# Learned estimates of DFT results for possibly hypothetical materials (not simulated directly)

[ML-r2SCAN+rVV10] Mn2Se3S [P-3m1]: unscreened Drude plasma energy = 2.13 eV
[ML-r²SCAN] monoclinic Sr5Sc8Fe8B6Pd10 [#5]: unscreened Drude plasma energy = 1.68 eV
[ML-r²SCAN] orthorhombic Ni-Rh-Zn-In compound NiRhZnIn [#47]: unscreened Drude plasma energy = 4.71 eV
[ML-r²SCAN] cubic Rh2Ca6ON [#225]: unscreened Drude plasma energy = 3.13 eV
[ML-r²SCAN] monoclinic strontium lithium silver phosphide Sr3LiAg4P2 [#12]: unscreened Drude plasma energy = 2.59 eV
[ML-r²SCAN] tetragonal Si2PbIrP2O2 [#115]: unscreened Drude plasma energy = 3.42 eV
[ML-r²SCAN] orthorhombic Ga8MgCa3SrBa3 [#59]: unscreened Drude plasma energy = 1.88 eV
[ML-r²SCAN] rhombohedral Hf-Al-Cr-Ir compound HfAlCrIr7 [#148]: unscreened Drude plasma energy = 3.77 eV
[ML-r²SCAN] Hf3AuSi3 [C2/m]: unscreened Drude plasma energy = 2.88 eV
[ML-r²SCAN] orthorhombic Nb-Ga-Al compound NbGa2Al2 [#65]: unscreened Drude plasma energy = 4.72 eV
[ML-r²SCAN] orthorhombic Ni-Cu-Zn compound NiCu2Zn2 [#59]: unscreened Drude plasma energy = 6.83 eV
[ML-r²SCAN] trigonal Ba-Sc-Zn-Ga compound BaScZn2Ga2 [#164]: unscreened Drude plasma energy = 3.33 eV